Within ML-r2SCAN, Y4PtIn(111) [F-43m] is found to have a surface energy per unit area of 1.1 J m-2.
Within ML-RPBE, Sc2HfTa2S(001) [P4/nmm] is found to have a surface energy per unit area of 0.6 J m-2.
The (011) surface of Cd3PI3 [Pm] was studied in ML-r2SCAN+D4, where its surface energy per unit area equals 0.2 J m-2.
Within ML-r2SCAN, Ag4Sr2LuYSiN6(010) [Cm] is found to have a surface energy per unit area of 1.2 J m-2.
Nb5N4(001) [Pm] was studied in ML-r2SCAN, where its surface energy per unit area equals 2.3 J m-2.
Within ML-r2SCAN+rVV10, CaGeSe2(10-17) [R-3m] is found to have a surface energy per unit area of 0.4 J m-2.
Within ML-r2SCAN, Y5ZrPt6(010) [Immm] is found to have a surface energy per unit area of 1.1 J m-2.
K5Ti3ON5(112) [Ima2] was studied in ML-r2SCAN, where its surface energy per unit area equals 0.7 J m-2.
The (102) surface of Hf2Mg7In5 [P4/mmm] was studied in ML-r2SCAN, where its surface energy per unit area equals 0.9 J m-2.
The (100) surface of Rb2InTiSe4 [I-4] was studied in ML-r2SCAN+rVV10, where its surface energy per unit area equals 0.3 J m-2.
Within ML-r2SCAN, the (110) surface of MnO2 [P42/mnm] is found to have a surface energy per unit area of 1.2 J m-2.
TiHg(111) [Pm-3m] was studied in ML-r2SCAN, where its surface energy per unit area equals 1.4 J m-2.